Tb on BAs(110) / ML-r2SCAN / interfacial energy -2.59 J/m2
YIn3/silicon (111) interface, with La segregated at the interface / ML-r2SCAN / interfacial energy 0.10 J/m2
Pd2B on c-BN(110) / ML-r2SCAN / interfacial energy 3.75 J/m2
LaZn4/germanium (111) interface / ML-r2SCAN / interfacial energy 0.12 J/m2
YIn3 on 4H-SiC(0001) / ML-r2SCAN / interfacial energy 1.42 J/m2
PdPb2/InGaP2 (110) interface / ML-r2SCAN / interfacial energy 0.59 J/m2
ditungsten boride/SiGe (100) interface / ML-r2SCAN / interfacial energy 1.77 J/m2
RuSb on GaN(000-1) / ML-r2SCAN / interfacial energy 1.69 J/m2
TaPd3 on Ga2AsP(001) / ML-r2SCAN / interfacial energy 0.67 J/m2
MgGa2 on SiGe(001) / ML-r2SCAN / interfacial energy 0.66 J/m2
divanadium carbide/zinc sulfide (001) interface / ML-r2SCAN / interfacial energy 1.23 J/m2
molybdenum disilicide/F-terminated diamond (100) interface / ML-r2SCAN / interfacial energy -1.90 J/m2
Nb3Se4/silicon (111) interface / ML-r2SCAN / interfacial energy 0.82 J/m2
CuGa2/Ga2AsP (001) interface / ML-r2SCAN / interfacial energy 0.76 J/m2
niobium diboride/zinc sulfide (110) interface / ML-r2SCAN / interfacial energy 0.99 J/m2
TiIr/gallium antimonide (100) interface / ML-r2SCAN / interfacial energy 0.80 J/m2
LuSi on InAs(001) / ML-r2SCAN / interfacial energy -0.16 J/m2
cobalt monosilicide/zinc sulfide (110) interface / ML-r2SCAN / interfacial energy 2.08 J/m2
Nb2Se3/aluminum antimonide (001) interface / ML-r2SCAN / interfacial energy 0.54 J/m2
pentaniobium trisilicide/aluminum nitride (0001) interface / ML-r2SCAN / interfacial energy 2.76 J/m2
Rh3Se8/boron phosphide (110) interface / ML-r2SCAN / interfacial energy 1.53 J/m2
WIr3/aluminum nitride (000-1) interface / ML-r2SCAN / interfacial energy 2.67 J/m2
ZrOs2/germanium (100) interface / ML-r2SCAN / interfacial energy 0.59 J/m2
TaPd2/InGaAs2 (001) interface / ML-r2SCAN / interfacial energy 0.67 J/m2